Surrogate-model predictions

Formula	Method	Remark	Work of separation [J/m²]
P63/m Ca5P3O12F(0001) on P63/mmc MoS2(0001)	ML-r2SCAN+rVV10	-	0.31
P4/mmm NbIr(101) on I-42m Cu2HgGeS4(103)	ML-r2SCAN+rVV10	this method failed a lab check: work of separation	2.76
I4/mmm Pa(101)/R-3m NaLuS2(10-14)	ML-r2SCAN+rVV10	this method failed a lab check: work of separation	1.38
Rh(111)/C-terminated Ti3AlC(111) interface	ML-r2SCAN+rVV10	this method has passed no lab check, and failed one on pairs that react	5.38
Pbcn Mo2C(111)/P4/nmm Ba2OTe(001)	ML-r2SCAN+rVV10	this method failed a lab check: work of separation	1.17
P4/nmm PbBrF(001) on P-4m2 HgCdTe2(001) [zincblende (100)]	ML-r2SCAN+rVV10	-	0.19
P42/mnm Ti2N(111)/Pm-3m Po(100)	ML-r2SCAN+rVV10	-	2.25
P6/mmm YSi2(10-10) on Fd-3m SrPd2(111)	ML-r2SCAN+rVV10	-	2.43